# Values estimated by a neural network for possibly hypothetical materials (not first-principles results)

When the In2AsTe3 (103) surface [Immm, no. 71] is calculated with ML-RPBE, the work function φ is 4.3 eV. When the Pt(100) (Fm-3m)/SiGe(110) (F-43m) interface is calculated with ML-r2SCAN+rVV10 with HSE06 band edges (remark: this method failed a lab check), the electron barrier height is 0.8 eV. When amorphous Zr27.6Si4.4Ca2O66 is calculated with ML-r2SCAN+rVV10 (remark: a learned potential made the glass), the Young's modulus is 125 GPa. When the (010) surface of Ho5LiS4 [P21/c] is calculated with ML-r2SCAN meta-GGA, the surface energy per unit area is 0.9 J m⁻². We ran ML-r2SCAN meta-GGA on YPt2Pd [R3m] and found that its modulus of rigidity is 61 GPa. When amorphous Si60Y22Ge18 oxide is calculated with ML-r2SCAN meta-GGA (remark: a learned potential made the glass), the static dielectric constant is 6.9. When CrSc8 [I4/mmm] is calculated with ML-r2SCAN meta-GGA, the modulus of rigidity is 26 GPa. When a crystalline CaC gate on amorphous Al2O3, interfacial oxygen 4.5 nm⁻² is calculated with ML-r2SCAN meta-GGA (remark: a learned potential made the glass; this method failed a lab check), the effective work function (EWF) is 3.3 eV. We ran ML-r2SCAN+rVV10 on monolayer MoS2 on Pt3Sn(111) and found that its ideal work of separation (unrelaxed) is 0.9 J m⁻². When amorphous La45Al34Sb14Ti7 oxide is calculated with ML-HSE06 hybrid DFT (remark: a learned potential made the glass), the predicted band gap (tail states included) is 4.9 eV. When substitutional oxygen on the arsenic site (O_As) in BeZnGe2As4 [I-4, no. 82] is calculated with ML-HSE06 hybrid DFT (remark: further charges may be stable), the (0/−) thermodynamic transition level above the valence band edge is 0.4 eV. When Rb2MnBr2F2 [I4/mmm, no. 139] is calculated with ML-r2SCAN+U, the electron effective mass is 0.4 m_0.